# Approximate values from a learned model for known or invented materials

With ML-r2SCAN, we obtain for glassy HfSiZrOx (Hf:Si:Zr = 77:14:9) (remark: a learned potential made the glass) an εs of 16.8. Calculations on As₂CrO₆ [C2/m] with ML-r2SCAN yield an effective mass of holes of 7.9 m_0. Calculations on GaNi₁₄Ti [P4/mmm] with ML-r2SCAN yield a predicted Eg of 0.00 eV. With ML-r2SCAN, we obtain for the (011̄2) surface plane of InMoTa [P3m1] a surface energy of 1.88 J/m^2.